Surrogate-model predictions

* CuAu3(100) on a VIr3(100) substrate: ML-r²SCAN+rVV10 work of separation 5.04 J/m²